Machine-learning estimates, not calculations

compound	symmetry	system	theory	remark	result
hexagonal La2O3	P-3m1	Lu on La's site next to Se on O's site	estimated HSE	shallow levels aren't counted	(+2/0) charge transition level below the CBM 3.55 eV
MgO	Fm-3m	Y on Mg's site next to interstitial Be	estimated HSE	shallow levels aren't counted	(0/−1) charge transition level below the CBM 0.05 eV
wurtzite aluminium nitride	P63mc	N–Ta defect pair (N_i–Ta_Al)	estimated HSE	shallow levels aren't counted	(+2/+1) charge transition level below the CBM 4.63 eV
3C-carborundum	F-43m	Mg–B defect pair (Mg_C–B_Si)	estimated HSE	shallow levels aren't counted	(0/−1) charge transition level below the CBM 0.71 eV
diamond cubic elemental silicon	Fd-3m	Co–P defect pair (Co_i–P_Si)	surrogate HSE	shallow levels aren't counted	(+1/0) charge transition level below the CBM 0.29 eV
monoclinic gallium sesquioxide	-	Hf–Ag defect pair (Hf_Ga–Ag_Ga)	estimated HSE	shallow levels aren't counted	(+2/+1) charge transition level below the CBM 3.88 eV
2H-moly disulfide	P63/mmc	Co–Te defect pair (Co_i–Te_S)	ML-estimated HSE	shallow levels aren't counted	(+1/0) charge transition level below the CBM 0.19 eV
o-hafnium(IV) oxide	Pca21	Si–Ni defect pair (Si_Hf–Ni_Hf)	ML-HSE	shallow levels aren't counted	(−2/−3) charge transition level below the CBM 0.98 eV
zinc-blende indium monophosphide	-	Fe–C defect pair (Fe_i–C_In)	ML-HSE	shallow levels aren't counted	(+2/+1) charge transition level below the CBM 0.96 eV
2H-tungsten(IV) selenide	-	F–C defect pair (F_i–C_Se)	surrogate HSE	shallow levels aren't counted	(−1/−2) charge transition level below the CBM 0.34 eV
rutile tin(IV) oxide	P42/mnm	N–Br defect pair (N_i–Br_O)	ML-estimated HSE	shallow levels aren't counted	(+2/+1) charge transition level below the CBM 1.29 eV
h-boron nitride	P63/mmc	vacancy–Na defect pair (v_B–Na_B)	ML-HSE	shallow levels aren't counted	(−3/−4) charge transition level below the CBM 0.53 eV
zinc-blende gallium monoarsenide	F-43m	Ta–Ga defect pair (Ta_Ga–Ga_As)	estimated HSE	shallow levels aren't counted	(+1/0) charge transition level below the CBM 1.17 eV
m-zirconium(IV) oxide	-	P–C defect pair (P_Zr–C_Zr)	ML-predicted HSE	shallow levels aren't counted	(+4/+3) charge transition level below the CBM 4.97 eV
Si2N2O	Cmc21	Be on Si's site next to Se on N's site	surrogate HSE	shallow levels aren't counted	(0/−1) charge transition level below the CBM 5.44 eV
quartz (silicon(IV) oxide)	P3221	Fe–C defect pair (Fe_i–C_Si)	ML-predicted HSE	shallow levels aren't counted	(+1/0) charge transition level below the CBM 3.46 eV
2H-tungsten(IV) sulfide	P63/mmc	Sc–P defect pair (Sc_W–P_S)	surrogate HSE	shallow levels aren't counted	(−2/−3) charge transition level below the CBM 0.2 eV
C	Fd-3m	S on C's site next to interstitial O	surrogate HSE	shallow levels aren't counted	(+2/0) charge transition level below the CBM 4.24 eV
HfSiO4	I41/amd	Fe on Hf's site next to W on Si's site	surrogate HSE	shallow levels aren't counted	(−1/−2) charge transition level below the CBM 2.53 eV
InGaZnO4 (indium gallium zinc oxide)	P2/m	Li–Be defect pair (Li_Zn–Be_In), ordered alloy	ML-HSE	shallow levels aren't counted	(−1/−2) charge transition level below the CBM 1.67 eV
tetragonal strontium titanium trioxide	I4/mcm	K–C defect pair (K_i–C_i)	surrogate HSE	shallow levels aren't counted	(+2/+1) charge transition level below the CBM 0.69 eV